Surrogate-model predictions

surrogate HSE06 hybrid DFT run on monoclinic HfO2 [P21/c], Mg on Hf's site next to interstitial Mn (remark: shallow levels aren't counted) finished: transition level above valence band (+3/+2) = 0.99 eV
surrogate HSE06 hybrid DFT run on cubic In2O3, Be_In–As_In (remark: shallow levels aren't counted) finished: transition level above valence band (+2/+1) = 0.66 eV
estimated HSE06 hybrid DFT run on theta-Al2O3 [C2/m], As on O's site next to Sr on Al's site (remark: shallow levels aren't counted) finished: transition level above valence band (0/-1) = 3.37 eV
ML-HSE06 hybrid DFT run on 4H-SiC [P6_3mc], C_i–Zr_Si (remark: shallow levels aren't counted) finished: transition level above valence band (+1/0) = 1.47 eV
estimated HSE06 hybrid DFT run on diamond cubic Si [Fd-3m], Ti on Si's site next to interstitial H (remark: shallow levels aren't counted) finished: transition level above valence band (+1/-1) = 0.72 eV
ML-predicted HSE06 hybrid DFT run on cubic Y2O3 [Ia-3], Si on Y's site next to Sn on Y's site (remark: shallow levels aren't counted) finished: transition level above valence band (-2/-3) = 5.47 eV
ML-estimated HSE06 hybrid DFT run on As1 Ga1, Na_Ga–As_Ga (remark: shallow levels aren't counted) finished: transition level above valence band (0/-1) = 1.07 eV
estimated HSE06 hybrid DFT run on Al1 N1, Re_Al–Ca_Al (remark: shallow levels aren't counted) finished: transition level above valence band (+2/+1) = 0.93 eV
surrogate HSE06 hybrid DFT run on C [Fd-3m], Ge_C–Ga_C (remark: shallow levels aren't counted) finished: transition level above valence band (+1/0) = 2.21 eV
ML-HSE06 hybrid DFT run on anatase (TiO2), Zr_Ti–I_O (remark: shallow levels aren't counted) finished: transition level above valence band (+5/+3) = 0.8 eV
surrogate HSE06 hybrid DFT run on Mg1 O1, vanadium interstitial defect complexed with Nb incorporated on the Mg sublattice (remark: shallow levels aren't counted) finished: transition level above valence band (+1/0) = 5.33 eV
ML-HSE06 hybrid DFT run on sinoite (Si2N2O), F_i–Zr_Si (remark: shallow levels aren't counted) finished: transition level above valence band (0/-1) = 1.1 eV
ML-estimated HSE06 hybrid DFT run on Ga1 N1, Ge_Ga–Ca_Ga (remark: shallow levels aren't counted) finished: transition level above valence band (+1/0) = 0.18 eV
surrogate HSE06 hybrid DFT run on wurtzite BeO, Ca_Be–Ca_Be (remark: shallow levels aren't counted) finished: transition level above valence band (+2/+1) = 0.12 eV
ML-estimated HSE06 hybrid DFT run on quartz (SiO2) [P3_221], Li_i–Al_Si (remark: shallow levels aren't counted) finished: transition level above valence band (+1/0) = 0.31 eV
ML-estimated HSE06 hybrid DFT run on hexagonal La2O3, Zr_La–W_La (remark: shallow levels aren't counted) finished: transition level above valence band (+2/+1) = 4.2 eV
ML-estimated HSE06 hybrid DFT run on m-ZrO2, N_i–F_i (remark: shallow levels aren't counted) finished: transition level above valence band (+1/0) = 2.22 eV
ML-estimated HSE06 hybrid DFT run on fluorite CeO2, Mn_i–N_O (remark: shallow levels aren't counted) finished: transition level above valence band (+8/+6) = 0.87 eV
ML-HSE06 hybrid DFT run on Hf1 O4 Zr1 [Pc], Sc_Hf–Ca_Hf, an ordered alloy (remark: shallow levels aren't counted) finished: transition level above valence band (-1/-3) = 1.51 eV
ML-HSE06 hybrid DFT run on Ga1 P1, Cl_i–Nb_Ga (remark: shallow levels aren't counted) finished: transition level above valence band (0/-1) = 1.41 eV
ML-predicted HSE06 hybrid DFT run on cubic BN, Si_N–Ga_N (remark: shallow levels aren't counted) finished: transition level above valence band (+2/+1) = 0.89 eV
estimated HSE06 hybrid DFT run on O4 Si1 Zr1 [I4_1/amd], Y_Zr–Cd_Si (remark: shallow levels aren't counted) finished: transition level above valence band (0/-1) = 0.8 eV
ML-estimated HSE06 hybrid DFT run on rutile SnO2, Y_Sn–Al_Sn (remark: shallow levels aren't counted) finished: transition level above valence band (0/-1) = 1.1 eV
ML-estimated HSE06 hybrid DFT run on beta-Ga2O3 [C2/m], F_i–Nb_Ga (remark: shallow levels aren't counted) finished: transition level above valence band (0/-1) = 3.95 eV